# Approximate values from a learned model for real and hypothetical materials

We ran an ML model of the study of adsorption in HSE06+D4 (starting from r2SCAN's structures) on the (10-1) face of HfSnO4 (P2/c) and found that its adsorption energy of F by HSE06+D4 is 0.87 eV.

When NpO2Br (Cmcm) is calculated with ML-r2SCAN+rVV10, the bulk modulus is 45.6 GPa.

When amorphous Ta81Mo19 is calculated with ML-r²SCAN (remark: a learned potential made the glass), the formation energy is 0.18 eV/atom.

We ran ML-HSE on Li2ScSbAsOF13 (R-3) and found that its estimated band gap is 6.60 eV.

We ran ML-r²SCAN on Al at infinite dilution in body-centered tetragonal indium and found that its heat of solution from its element is 0.55 eV.

When single-layer MoSi2N4 on a Pt(111) electrode is calculated with ML-r2SCAN+rVV10, the unrelaxed work of separation is 0.55 J/m².

When Ba2SnO4(001) (I4/mmm) on top of InGaP2(001) (P-4m2) [zincblende (100)], fit 2 is calculated with ML-r2SCAN+rVV10 with HSE06 band edges, the valence offset (film less substrate) is -2.42 eV.

We ran ML-r²SCAN on scheelite thorium germanate and found that its static permittivity is 17.6.

We ran ML-r²SCAN on the (11-23) surface of NdLi3Te3 (R-3) (remark: 4f levels left out) and found that its ionization potential is 5.14 eV.

We ran ML-HSE06 + SOC on the In0.3125Al0.6875As0.5P0.5/AlxGa1−xAs (x = 0.9375) heterojunction on GaAs(001) (remark: this method failed a lab check) and found that its hole barrier from the first layer into the second is -0.03 eV.

We ran ML-HSE on Na12Nb6CdSeS33 (P-1) and found that its estimated band gap is 2.47 eV.

We ran ML-r²SCAN on Li8PuO6 (R-3) and found that its mean electron mass is 24.2 electron masses.

We ran ML-r2SCAN+rVV10 with HSE06 band edges on F-43m BeTe(110) on R-3m NaHoS2(0001), fit 4 (remark: 4f levels left out) and found that its valence offset (film less substrate) is -1.39 eV.

We ran ML-r²SCAN on amorphous Si0.58B0.42O0.84N0.633 (remark: a learned potential made the glass) and found that its static dielectric constant is 4.93.

When Rb2PtS2(001) (Immm) on top of K2HgO2(001) (I4/mmm) is calculated with ML-r2SCAN+rVV10 (remark: this method failed a lab check), the work of separation is 0.49 J/m².

We ran ML-r2SCAN+rVV10 on YScO3(100) (Pnma) on top of La2O2Te(101) (I4/mmm) (remark: this method failed a lab check) and found that its work of separation is 0.98 J/m².